However they are worded, all statements below give machine-learned estimates of the named method's results, not calculations or measurements. Some random noise has been added.

The ML-r²SCAN value of the segregation energy (final minus initial energy as the dopant leaves the semiconductor interior for the best interface site) for the S_i defect at the boundary between silicon (001) and a film of a-Lu0.8Ti0.2O1.6 (remark: an idealized interface; a learned potential made the glass) is about -1.66 eV.
As for an overlayer of palladium (001) on BaO-terminated cubic perovskite-type barium titanate (001) with 0.40 ML of Mn at the buried interface (remark: not checked against measurements), the work of separation after relaxation with ML-r²SCAN comes out at 1.3 J/m^2.
Note that the ML-HSE06 binding energy (positive if they attract) (between neutral defects) for interstitial platinum complexed with substitutional oxygen in diamond-cubic germanium (Fd-3m) is 1.6 eV.
We consider the palladium/SiGe (110) heterointerface hosting a single O interstitial (remark: an idealized interface), for which the ML-r²SCAN energy of segregation (dopant at the optimal interface site minus dopant in the semiconductor) is -0.4 eV.
Next is a nearest-neighbor Ru_Si–Ru_Ge pair in zinc-blende SiGe (F-43m, alloy in an ordered configuration), where ML-HSE06 puts the pairing energy (energy released on pairing) for neutral defects at 0.4 eV.
The ML-r²SCAN value of the impurity-modified work of separation for an overlayer of osmium (0001) on C-terminated tungsten carbide-type tungsten carbide (0001) with 6.8 atoms/nm² of Mn at the buried interface (remark: not checked against measurements) is 3.17 J/m^2.
With exchange and correlation described by ML-HSE06, the binding energy (energy released on pairing) for neutral pair from neutral constituents for the Mnᵢ-Se_N associate in h-BN (P6₃/mmc, hexagonal) is 0.6 eV.
In the ML-r²SCAN description of As on a host lattice site in the interfacial region of a-Ta0.6Si0.4O2.3/silicon (001) (remark: an idealized interface; a learned potential made the glass), the interface segregation energy (referenced to the dopant inside the semiconductor, negative if the best interface site attracts it) is -0.4 eV.
The entry for a vacant site bordered by four Bi in substitutional positions in α-Ge with an interstitial Cu atom attached records the ML-HSE06 attachment energy (one extra neutral interstitial joining a neutral cluster, positive if bound) as 0.76 eV.
Based on ML-HSE06, the binding energy of the added interstitial for the N_i defect trapped by a cluster of two Be substituted next to a vacancy in Si-I (remark: all defects neutral) is estimated at about 4.00 eV.
As for a single Be atom replacing Si at the interface of NbCr2 on silicon (001) (remark: an idealized interface), the segregation energy with ML-r²SCAN comes out at -1.9 eV.
For the nickel (001)/titanium dioxide (110) (rutile type) junction incorporating Cl at a dose of 9.1e14 cm^-2 (remark: not checked against measurements), the work of separation (relaxed separated slabs minus the joined interface, per unit area, with the impurity on its preferred side) at the ML-r²SCAN level of theory is 0.1 J/m^2.
Method: ML-r²SCAN; property: solute segregation energy (energy with the dopant at its preferred interface site less that with it in the semiconductor); structure: an extra Cu atom between lattice sites at the interface of a-TiO2 on silicon (001) (remark: an idealized interface; a learned potential made the glass); value: about -0.2 eV.
For the defect in diamond cubic silicon made by adding the Zr_i defect to a cluster of four N substituted next to a vacancy, the sequential binding energy (energy with which the preformed neutral cluster holds one further neutral interstitial) at the ML-HSE06 level of theory is about 0.9 eV.
Based on ML-r2SCAN+rVV10, the relaxed separation work for molybdenum disilicide-type molybdenum disilicide (001) covered first with 2/3 ML of H and then with thallium (0001) (remark: this method has passed no lab check, and failed one on pairs that react) is estimated at 1.0 J/m^2.
For a system consisting of a film of iridium (111) on ruthenium diboride-type osmium diboride (210) with 12.6 O atoms per square nanometre at the interface (remark: not checked against measurements), the ML-r²SCAN work of separation (relaxed separated slabs minus the joined interface, per unit area, with the impurity on its preferred side) is 0.57 J/m^2.
With the ML-r²SCAN functional, the work of separation for the interface between nickel monoaluminide (110) and WSi-terminated W5Si3-type pentatungsten trisilicide (110) containing F impurities at 1.4e15 cm⁻² (remark: not checked against measurements) works out to 0.4 J/m^2.
Turning to Mo on Ga's site next to interstitial F in CuAu-I ordered InGaAs2 (P-4m2, an ordered alloy), the ML-HSE06 pair binding energy for neutral defects (positive means attraction) amounts to 1.4 eV.
